ML-r2SCAN+rVV10 with HSE06 band edges predicts that a Ti₅Se₄ (110) [I4/m] contact to Zn₃P₂ (001) [P4₂/nmc] (remark: this method failed a lab check) has an n-type barrier height of 0.9 eV.
ML-r2SCAN+rVV10 with HSE06 band edges predicts that a V₈N (100) [P4₂/mnm] contact to ZnAl₂S₄ (110) [Fd3̄m] (remark: this method failed a lab check) has an n-type barrier height of 0.9 eV.